Machine-learning estimates, not calculations

Crystal; Functional; Remark; Work of interfacial separation [J/m^2]
fcc Co (111)/AgScSe₂ (0001) interface; ML-estimated r2SCAN+rVV10; this method failed a lab check: work of separation; 1.26
Im-3m Li(100) on P-3m1 CaMg2Bi2(0001); ML-estimated r2SCAN+rVV10; this method failed a lab check: work of separation; 1.05
RuB₂ (100)/CrB₄ (100) interface; ML-estimated r2SCAN+rVV10; -; 4.21
Ti₃InN (100)/NiAl (110) interface; ML-estimated r2SCAN+rVV10; -; 3.14